According to ML-r2SCAN, quasi-harmonic to first order, Mg4GeSi (R-3m) has a mean linear thermal expansion coefficient at 300 K from r2SCAN of 14.5 ppm/°C.

At the ML-r2SCAN level, Y₂MgAg₃ (P3̄m1) shows an estimated bandgap energy of 0.00 eV.